# Values estimated by a neural network (not calculations)

[an ML model of a learned potential] amorphous Ge₃₂Te₂₆Se₂₆Sb₁₆: density = 5.2 g/cm³
[ML-r2SCANh] NaRb₇Hf₄(PO₄)₈ [P1]: energy of formation = -2.9 eV per atom